Properties predicted by machine learning for real and hypothetical materials (not simulated directly):

Calculations on LaTi4PtO12 in Cc (at T = 300 K) with ML-r2SCAN meta-GGA yield an isochoric heat capacity of 2.68 MJ/(m³ K).
Calculations on BaRaCr4Ni2O16 in R-3 (at T = 300 K) with ML-r2SCAN+U yield an isochoric heat capacity of 2.22 MJ/(m³ K).
Calculations on ordered Mg2Al1.5Ga0.5Te2Se3 in Cc (at T = 300 K) with ML-r2SCAN+rVV10 yield an isochoric heat capacity of 1.37 MJ/(m³ K).
With ML-r2SCAN meta-GGA, we obtain for BaAg6O4 in Pnna (at 300 K) an isochoric heat capacity of 2.12 MJ/(m³ K).
Calculations on RbTmS2 in R-3m (at T = 300 K) with ML-r2SCAN+rVV10 yield an isochoric heat capacity of 1.48 MJ/(m³ K).
With ML-r2SCAN meta-GGA, we obtain for InSc3(BO3)4 in C2/c (at T = 300 K) an isochoric heat capacity of 2.58 MJ/(m³ K).
With ML-r2SCAN+rVV10, we obtain for YPSe2S2 in P-1 (at T = 300 K) an isochoric heat capacity of 1.47 MJ/(m³ K).
Calculations on YAgOTe in P4/nmm (at T = 300 K) with ML-r2SCAN meta-GGA yield an isochoric heat capacity of 1.86 MJ/(m³ K).
With ML-r2SCAN+rVV10, we obtain for ordered TlTe0.5Se1.5 in Pnma (at T = 300 K) an isochoric heat capacity of 1.36 MJ/(m³ K).
Calculations on MgAg6O4 in Pnna (at T = 300 K) with ML-r2SCAN meta-GGA yield an isochoric heat capacity of 2.40 MJ/(m³ K).
Calculations on Ba2LaNdSc2O8 in P2_1/c (at T = 300 K) with ML-r2SCAN meta-GGA yield an isochoric heat capacity of 2.23 MJ/(m³ K).
Calculations on Sr6YIn(BO3)6 in R-3 (at T = 300 K) with ML-r2SCAN meta-GGA yield an isochoric heat capacity of 2.26 MJ/(m³ K).
Calculations on Ba2LaIn7P2O19 in I2_12_12_1 (at T = 300 K) with ML-r2SCAN meta-GGA yield an isochoric heat capacity of 2.33 MJ/(m³ K).
Calculations on SbSCl in Pnma (at T = 300 K) with ML-r2SCAN+rVV10 yield an isochoric heat capacity of 1.56 MJ/(m³ K).
Calculations on IrS2 in P-3m1 (at T = 300 K) with ML-r2SCAN+rVV10 yield an isochoric heat capacity of 2.06 MJ/(m³ K).
Calculations on Nb2O5 in Cmcm (at T = 300 K) with ML-r2SCAN meta-GGA yield an isochoric heat capacity of 2.12 MJ/(m³ K).
Calculations on Bi9As3IrO24 in P2_1/m (at T = 300 K) with ML-r2SCAN meta-GGA yield an isochoric heat capacity of 2.45 MJ/(m³ K).
With ML-r2SCAN meta-GGA, we obtain for SrPt4As6 in C2/c (at T = 300 K) an isochoric heat capacity of 1.97 MJ/(m³ K).
Calculations on C3H5N2O4PZn in P2_1/c (at T = 300 K) with ML-r2SCAN meta-GGA yield an isochoric heat capacity of 1.94 MJ/(m³ K).
Calculations on Al2InAs2P in P-4 (at T = 300 K) with ML-r2SCAN meta-GGA yield an isochoric heat capacity of 1.54 MJ/(m³ K).
With ML-r2SCAN meta-GGA, we obtain for Mg2(BO3)(OH) in Pmn2_1 (at T = 300 K) an isochoric heat capacity of 2.50 MJ/(m³ K).
With ML-r2SCAN meta-GGA, we obtain for Mg2WN2O in P-1 (at 300 K) an isochoric heat capacity of 3.01 MJ/(m³ K).
With ML-r2SCAN meta-GGA, we obtain for ordered Hg0.8Zn0.2O in R3m (at T = 300 K) an isochoric heat capacity of 2.17 MJ/(m³ K).
Calculations on CsEuSnSe4 in P2/m (at T = 300 K) with ML-r2SCAN+rVV10 yield an isochoric heat capacity of 1.18 MJ/(m³ K).
With ML-r2SCAN+rVV10, we obtain for Y2SnSe4 in Fd-3m (at T = 300 K) an isochoric heat capacity of 1.31 MJ/(m³ K).
Calculations on Ba3Y(BO3)3 in R-3 (at T = 300 K) with ML-r2SCAN meta-GGA yield an isochoric heat capacity of 2.03 MJ/(m³ K).
With ML-r2SCAN+rVV10, we obtain for InGa3Sb4 in P-43m (at 300 K) an isochoric heat capacity of 1.31 MJ/(m³ K).
With ML-r2SCAN meta-GGA, we obtain for CsUO2(SeO3)Cl in P2_1/c (at T = 300 K) an isochoric heat capacity of 1.57 MJ/(m³ K).
With ML-r2SCAN meta-GGA, we obtain for K2NaCs3F12 in P-1 (at T = 300 K) an isochoric heat capacity of 2.01 MJ/(m³ K).
With ML-r2SCAN meta-GGA, we obtain for GdNbO4 in I-4m2 (at 300 K) an isochoric heat capacity of 2.18 MJ/(m³ K).
With ML-r2SCAN meta-GGA, we obtain for Ba3Cr2Ag8GeSeS10 in P1 (at T = 300 K) an isochoric heat capacity of 1.66 MJ/(m³ K).
With ML-r2SCAN+rVV10, we obtain for BaTm2Te4 in Pnma (at 300 K) an isochoric heat capacity of 1.18 MJ/(m³ K).